# Values estimated by a neural network for real and hypothetical materials

Formula, Symmetry, Theory, Static dielectric constant
MgGa2SiP4, Pmc21, ML-r2SCAN, 10.8
CaMg2Te3, P63/mmc, ML-r2SCAN+rVV10, 15.5
AcCoTcO6, P312, ML-r2SCAN, 24.5
SrLaCuTe2S, Cmcm, ML-r2SCAN and r2SCAN+rVV10, 15.2
ordered Cs2Zn0.5Hg0.5S2, P-1, ML-r2SCAN and r2SCAN+rVV10, 8.5
S6O11(OH)2, P4/nmm, ML-r2SCAN, 5.25
Ba2SrCa2Ag2As2P2, P-3m1, ML-r2SCAN and r2SCAN+rVV10, 21.0
TiTaVO6, P21, "ML-r2SCAN, with HSE06's ε∞", 53.4
CaSi(InO3)2, R-3, ML-HSE06, 11.5
La16Cr8O45, P-1, ML-r2SCAN+U and HSE06, 21.1
Cu2Hg2O5, P1, ML-r2SCAN+U and HSE06, 11.2
Y3SbS6, P21/m, ML-r2SCAN and r2SCAN+rVV10, 30.6
LaSiF7, P21/m, ML-r2SCAN, 7.3
AgTiVO5, P212121, ML-r2SCAN, 25.3
Sm2ZnNiO6, P21/c, ML-r2SCAN, 20.3
Ca2Pd3O8, C2/m, ML-HSE06, 10.1
SrLu2O4, P2/m, ML-HSE06, 15.6
double perovskite LiLa2SbO6, -, ML-r2SCAN and HSE06, 21.8
MgCdS2, R3m, ML-r2SCANh, 7.3
Cs2LiPO4, Pnma, ML-r2SCAN, 8.0
SrCaF4, Cmc21, ML-r2SCAN+rVV10, 8.9
Ca2Be10BP9, F-43m, ML-HSE06+D3, 13.8
Li3Ag3AsP2Se9, C2/c, ML-r2SCAN and r2SCAN+rVV10, 14.7
NiHf2O6, P-1, ML-r2SCAN+U and HSE06, 18.0